InO(OH) (Pmn21) / ML-r2SCAN / predicted electronic band gap 2.60 eV
I4/mmm Pt2Si (100)/P6_3/mmc PtSn (10-10), lattice match 2 / ML-r²SCAN+rVV10 (remark: this method failed a lab check) / work of interfacial separation 2.14 J/m2